Approximate values from a learned model for materials that may not exist:

With ML-r²SCAN, we obtain for LiBeB (lithium beryllium boride) in P2₁/m, No. 11 an elastic constant (C11) of 215 GPa.
With ML-r2SCAN+U, we obtain for HgFeOF₃ in P2₁/m, No. 11 a volume of 13.2 Å³/atom.
With ML-r²SCAN, we obtain for LaSc₆In₄O₅ (lanthanum scandium indium oxide) in Pnn2, No. 34 an interband ε2 (1.5 eV) of 14.8.
Calculations on a neutral tellurium-site vacancy in CsGaTe₂ (cesium gallium telluride) in I4/mcm, No. 140 with ML-r2SCAN+rVV10 yield a change of the net moment by a vacancy of 0.002 μB.